Output of a DFT surrogate for materials that may not exist (not simulated directly):

Formula & Functional & Remark & Valence offset (film less substrate) [eV] \\
\hline
TiO$_{2}$ (110) (P4$_{2}$/mnm)/As$_{2}$S$_{3}$ (010) interface & ML-r2SCAN+rVV10 with HSE06 band edges & - & -1.85 \\
K$_{3}$OI (100)/LiBr (100) interface & ML-r2SCAN+rVV10 with HSE06 band edges & - & 1.93 \\
SnSe$_{2}$ (0001)/BiO$_{2}$ (001) interface & ML-r2SCAN+rVV10 with HSE06 band edges & - & 0.90 \\
cubic BN (110)/AgAlS$_{2}$ (110) interface & ML-r2SCAN+rVV10 with HSE06 band edges & - & -1.25 \\
La$_{4}$Ti$_{3}$O$_{12}$ (01$\bar{1}$2)/BiInO$_{3}$ (110) interface & ML-r2SCAN+rVV10 with HSE06 band edges & - & -0.57 \\
RbNdSe$_{2}$ (10$\bar{1}$4)/SrMg$_{2}$As$_{2}$ (0001) interface & ML-r2SCAN+rVV10 with HSE06 band edges & 4f levels left out & -1.11 \\
NaLuS$_{2}$ (10$\bar{1}$4)/RbNdO$_{2}$ (10$\bar{1}$4) interface & ML-r2SCAN+rVV10 with HSE06 band edges & 4f levels left out & 1.11 \\
CuGaS$_{2}$ (110)/HfSe$_{3}$ (001) interface & ML-r2SCAN+rVV10 with HSE06 band edges & - & 0.03 \\
SrS (100)/MoSe$_{2}$ (0001) interface & ML-r2SCAN+rVV10 with HSE06 band edges & - & -0.05 \\
CrI$_{3}$ (0001)/CuInSe$_{2}$ (101) interface & ML-r2SCAN+rVV10 with HSE06 band edges & - & -0.42 \\
RbLuO$_{2}$ (10$\bar{1}$4)/InPO$_{4}$ (011) interface & ML-r2SCAN+rVV10 with HSE06 band edges & - & 1.91 \\
BaSiO$_{3}$ (001)/GaAs (110) interface & ML-r2SCAN+rVV10 with HSE06 band edges & - & -3.17 \\
Ba$_{2}$ZnSb$_{2}$ (110)/AlF$_{3}$ (01$\bar{1}$2) interface & ML-r2SCAN+rVV10 with HSE06 band edges & - & 7.04 \\
ZnSe$_{2}$ (100)/Ho$_{2}$O$_{2}$S (0001) (P$\bar{3}$m1) interface & ML-r2SCAN+rVV10 with HSE06 band edges & 4f levels left out & 0.80 \\
P63/mmc MgMoN2(10-12) on R-3m Ca2AsI(0001) & ML-r2SCAN+rVV10 with HSE06 band edges & - & 0.64 \\
C2/m BiSe2(10-1) on Fm-3m NaBr(100) & ML-r2SCAN+rVV10 with HSE06 band edges & - & 1.71 \\
Sr$_{2}$In$_{2}$O$_{5}$ (100)/hexagonal GaN (10$\bar{1}$0) interface & ML-r2SCAN+rVV10 with HSE06 band edges & - & 0.77 \\
Fm-3m NaCl(100) on P31c Si3N4(10-10) & ML-r2SCAN+rVV10 with HSE06 band edges & - & -1.58 \\
Ca$_{2}$Si (100)/HoN (100) interface & ML-r2SCAN+rVV10 with HSE06 band edges & 4f levels left out & 1.18 \\
PbZrO$_{3}$ (100)/CdTe (110) interface, fit 2 & ML-r2SCAN+rVV10 with HSE06 band edges & - & -0.64 \\
P-3m1 SrZn2As2(0001) on Fm-3m Rb2Se(111) & ML-r2SCAN+rVV10 with HSE06 band edges & - & 0.95 \\
MgS (100)/orthorhombic BaTiO$_{3}$ (100) interface & ML-r2SCAN+rVV10 with HSE06 band edges & - & 1.85 \\
Sn$_{2}$S$_{3}$ (001)/LuN (100) interface & ML-r2SCAN+rVV10 with HSE06 band edges & - & -0.61 \\
GaO$_{2}$H (100)/CsF (100) interface & ML-r2SCAN+rVV10 with HSE06 band edges & - & -0.43 \\
GdVO$_{4}$ (100)/tetragonal PbTiO$_{3}$ (100) interface & ML-r2SCAN+rVV10 with HSE06 band edges & 4f levels left out & -1.73 \\
RbTmO$_{2}$ (0001)/Sb$_{2}$Te$_{3}$ (0001) interface & ML-r2SCAN+rVV10 with HSE06 band edges & 4f levels left out & -0.15 \\
LuTaO$_{4}$ (11$\bar{1}$)/BaSnO$_{3}$ (100) interface & ML-r2SCAN+rVV10 with HSE06 band edges & - & -0.35 \\
P42/nmc HfO2(001) on I-4 Cu2ZnSnS4(100) & ML-r2SCAN+rVV10 with HSE06 band edges & - & -3.17 \\
P21 HfZrO4(001) [ferroelectric hafnia (100)] on I4/mmm Ba2ZrO4(001), fit 2 & ML-r2SCAN+rVV10 with HSE06 band edges & - & -0.86 \\
LaCuO$_{2}$ (01$\bar{1}$2)/CeO$_{2}$ (111) interface & ML-r2SCAN+rVV10 with HSE06 band edges & - & 1.30 \\
MgRh$_{2}$O$_{4}$ (100)/tetragonal GeO$_{2}$ (100) interface & ML-r2SCAN+rVV10 with HSE06 band edges & - & 1.83 \\
GaO$_{2}$H (100)/GaP (100) interface & ML-r2SCAN+rVV10 with HSE06 band edges & - & -4.00 \\